Machine-learning estimates, not calculations

{"compound": "cubic BAs", "space_group": "F-43m", "system": "Ag on B's site next to P on B's site", "method": "ML-estimated HSE06", "association energy (Fermi level at the conduction band minimum, > 0 is attractive) [eV]": 0.49}
{"compound": "wurtzite aluminum nitride", "system": "Va_Al-mediated Fe_Al diffusion, charge state -2", "method": "ML-predicted r²SCAN", "migration barrier [eV]": 2.73}
{"compound": "rutile GeO2", "space_group": "P42/mnm", "system": "K on Ge's site next to interstitial Na", "method": "estimated HSE06", "remark": "shallow levels aren't counted", "(+1/0) donor level above the valence band [eV]": 0.59}
{"compound": "HfZrO4", "space_group": "Pc", "system": "Al on Hf's site next to Ca on Hf's site, an ordered alloy", "method": "surrogate HSE06", "association energy ((Al_Hf-Ca_Hf)^-1 from Al_Hf^-1 + Ca_Hf^0, > 0 is attractive) [eV]": 1.22}